Estimated by a model fitted to DFT

ML-r2SCAN+rVV10 gives orthorhombic RuAl₂(001) on an orthorhombic PtF₄(100) substrate an interfacial work of separation of 4.2 J/m².
ML-r2SCAN+rVV10 gives rhombohedral Ni₃S₂(011̄2) on a cubic PrCd(100) substrate an interfacial work of separation of 3.4 J/m².
ML-r2SCAN+rVV10 predicts that a Li(110) coating on CaWO₄(001) (scheelite type) (remark: this method failed a lab check: a work of adhesion's change between two substrates) has an interfacial work of separation of 1 J/m².
ML-r2SCAN+rVV10 gives cubic InP(110) on a rhombohedral LaCuO₂(011̄2) substrate an interfacial work of separation of 0.6 J/m².